Values estimated by a neural network for known or invented materials (not simulated directly):

ML-r2SCAN run on TiAlTlBaO6 (space group P4mm), (110) surface plane finished: E_surf = 1.0 J m-2
ML-r²SCAN with HSE06's shift run on amorphous La0.55P0.45O1.28N0.45 (remark: a learned potential made the glass; this method failed a lab check) finished: predicted Tauc bandgap E_g = 4.5 eV
ML-r2SCAN run on PtSi/GaN(000-1) Schottky contact finished: specific interfacial energy = 1.1 J m-2
ML-r2SCAN run on LiZr (space group P-3m1) finished: ω_p = 3.2 eV